Estimated by a model fitted to DFT

According to ML-predicted HSE06, an interstitial Cr atom and Ge at a site normally held by Zn on neighbouring sites in sphalerite ZnTe (remark: shallow levels aren't counted) has a ε(+3/+2) above the valence band maximum of 0.18 eV. According to ML-r2SCAN, the interstitial Pd atom with charge +1 in bulk 2H-WSe2 has an activation energy for migration of 0.86 eV.